{"compound": "Sr₂In₇Co₈Pd₃", "space_group": "P2/m", "method": "ML-DFT-r2SCAN", "ωp [eV]": 2.9}
{"compound": "Fe₉SiB₃Ir₆Pd₁₈", "space_group": "Fm3̄m", "method": "ML-DFT-r2SCAN", "ωp [eV]": 2.9}
{"compound": "La₅Rh₃Au₂", "space_group": "I2₁3", "method": "ML-DFT-r2SCAN", "ωp [eV]": 2.0}
{"compound": "BaTb₂Ag", "space_group": "Cmcm", "method": "ML-DFT-r2SCAN", "ωp [eV]": 2.1}
{"compound": "Ca₂MnGaSe₅", "space_group": "Cmc2₁", "method": "ML-DFT-r2SCAN", "ωp [eV]": 1.2}
{"compound": "SrCaGa₃AgAu₄", "space_group": "Cm", "method": "ML-DFT-r2SCAN", "ωp [eV]": 4.6}
{"compound": "Y₂Au₇Ga₃", "space_group": "P3̄m1", "method": "ML-DFT-r2SCAN", "ωp [eV]": 5.0}
{"compound": "Ni21AgSbAs9", "space_group": "I4/mmm", "method": "ML-DFT-r2SCAN", "ωp [eV]": 3.0}
{"compound": "Fe₁₂SiB₅", "space_group": "Immm", "method": "ML-DFT-r2SCAN", "ωp [eV]": 3.0}
{"compound": "Hf4CuGa3", "space_group": "Pmm2", "method": "ML-DFT-r2SCAN", "ωp [eV]": 3.9}
{"compound": "Mn₂HfGeSe₆", "space_group": "R3", "method": "ML-DFT-r2SCAN", "ωp [eV]": 1.0}
{"compound": "WFeB₄", "space_group": "P6̄m2", "method": "ML-DFT-r2SCAN", "ωp [eV]": 2.7}
{"compound": "Cr₂AuC MAX phase", "method": "ML-r²SCAN, from the Fermi surface", "mean intraband plasma frequency [eV]": 2.9}
{"compound": "AgIn2S4", "space_group": "Fd-3m", "method": "ML-r²SCAN+rVV10", "ωp [eV]": 2.1}
{"compound": "Sr2Ni3In2", "space_group": "Pmma", "method": "ML-DFT-r2SCAN", "ωp [eV]": 3.1}
{"compound": "Ta₃MoTc₃", "space_group": "Cmmm", "method": "ML-DFT-r2SCAN", "ωp [eV]": 5.3}
{"compound": "Y₄Sc₄Te₄PtO₃", "space_group": "Cmmm", "method": "ML-r²SCAN+rVV10", "ωp [eV]": 2.2}
{"compound": "ScTc₄Ge₂", "space_group": "Pnnm", "method": "ML-r²SCAN, from the Fermi surface", "mean intraband plasma frequency [eV]": 2.7}
{"compound": "Hf₅Mo₂Zr", "space_group": "I4/mmm", "method": "ML-DFT-r2SCAN", "ωp [eV]": 4.6}
{"compound": "TiMnAs₂", "space_group": "P4/nmm", "method": "ML-DFT-r2SCAN", "ωp [eV]": 3.5}
{"compound": "Zr3Pd2Cu", "space_group": "P4/mmm", "method": "ML-DFT-r2SCAN", "ωp [eV]": 4.7}
{"compound": "CuNiSnRu", "space_group": "C2", "method": "ML-DFT-r2SCAN", "ωp [eV]": 3.8}
{"compound": "RhAl₂", "space_group": "Fm3̄m", "method": "ML-DFT-r2SCAN", "ωp [eV]": 7.7}
{"compound": "Sr2Ga3Si4", "space_group": "P21/m", "method": "ML-DFT-r2SCAN", "ωp [eV]": 3.5}
{"compound": "Zr₃U₂In₂S₇", "space_group": "I4mm", "method": "ML-DFT-r2SCAN", "ωp [eV]": 2.2}
{"compound": "Y₂Pd₅Ga₅", "space_group": "Pmmm", "method": "ML-DFT-r2SCAN", "ωp [eV]": 4.7}
{"compound": "Ca₄La₃Si₁₀Rh₂Au₇", "space_group": "Imm2", "method": "ML-DFT-r2SCAN", "ωp [eV]": 3.2}
{"compound": "FePd₂Si", "space_group": "I4/mmm", "method": "ML-DFT-r2SCAN", "ωp [eV]": 4.8}
{"compound": "Fe₃Pd₄Au", "space_group": "Pmma", "method": "ML-DFT-r2SCAN", "ωp [eV]": 5.2}
{"compound": "Zr₆Ti₂Te₃Se₄S", "space_group": "P6̄m2", "method": "ML-r²SCAN+rVV10", "ωp [eV]": 1.6}
{"compound": "UVCuRe2Pt6", "space_group": "P-62m", "method": "ML-DFT-r2SCAN", "ωp [eV]": 2.7}
{"compound": "Nb₄W₉Se₂₆", "space_group": "P6̄2c", "method": "ML-r²SCAN+rVV10, from the Fermi surface", "mean intraband plasma frequency [eV]": 0.8}